formula & theory & valence band offset (film relative to the substrate) [eV] \\
\hline
KO(111)/Ca4Bi2O(001) & ML-r2SCAN+rVV10 with HSE06 band edges & -2.25 \\